Properties predicted by machine learning for real and hypothetical materials:

When Ba₅Sr₁₀Zr₃Ni₂Sn₁₀ [P3̄m1, No. 164] is calculated with ML-DFT (r2SCAN), the absorptive part of the interband relative permittivity at 1.5 eV is 14.2.
We ran ML-DFT (r2SCAN) on TlY11Al12N24 [Pm] and found that its net spin moment is 0.000 μ_B/atom.